# Values estimated by a neural network for real and hypothetical materials (not simulated directly)

Calculations on Sr6Si2ON in Fm-3m, no. 225 with ML-r2SCAN+rVV10 yield a mean atomic volume of 26 Å³ per atom.
With ML-r2SCAN+rVV10, we obtain for Nb2Sc2Bi2P in I4/mmm a B/G of 2.0.
With ML-r2SCAN+rVV10, we obtain for Pm-3n Nb3Sn(111) on Fm-3m Cu(111), fit 3 a junction contact potential of -1.2 eV.
Calculations on Hf3MgZr5Sc2 in P-4m2, no. 115 with ML-DFT (r2SCAN) yield a smallest eigenvalue of the unscreened plasma frequency tensor of 2.1 eV.
Calculations on barium on the indium site in BaIn2O4 in C2/m, no. 12 with ML-hybrid DFT (HSE06) (remark: further charges may be stable) yield a (+/0) donor level below the conduction band of 2.6 eV.
Calculations on Ti8Sc4C3N in P-3m1, no. 164 with ML-DFT (r2SCAN) yield an interband imaginary permittivity ε″ at 1.5 eV of 17.
With ML-DFT (r2SCAN), we obtain for Rh2CuGe4 in R-3m, no. 166 a spectral reflectance R(λ) at 650 nm of 59 %.
Calculations on Cu2S2O5Br2 in P-4, no. 81 (300 K) with ML-DFT (r2SCAN) yield a median mean free path Λ of thermal energy carriers of 7 nm.